Estimated by a model fitted to DFT

{"formula": "cubic CeO₂(111) with a hexagonal WC(10-11) overlayer", "xc": "ML-predicted r2SCAN+rVV10", "remark": "this method failed a lab check: work of separation", "work of separation W_sep [J/m2]": 2.6}
{"formula": "I4/mmm In(001) on P21/c Ag2SiS3(001)", "xc": "ML-predicted r2SCAN+rVV10", "remark": "this method failed a lab check: work of separation", "work of separation W_sep [J/m2]": 0.6}
{"formula": "orthorhombic CoB(210) with a Cu3Au-type PaIr₃(100) overlayer", "xc": "ML-predicted r2SCAN+rVV10", "work of separation W_sep [J/m2]": 4.8}
{"formula": "hexagonal NbAu₂(11-20) with a rhombohedral PtTe(0001) overlayer", "xc": "ML-predicted r2SCAN+rVV10", "work of separation W_sep [J/m2]": 1.7}